Surrogate-model predictions

I-42d CuBSe2(110) on P63/mmc AgCoO2(0001) by surrogate r2SCAN+rVV10 => ideal work of separation 1.25 J/m^2
HfS2(0001) [P-3m1]/SbI3(0001) [R-3] by surrogate r2SCAN+rVV10 => ideal work of separation 0.2 J/m^2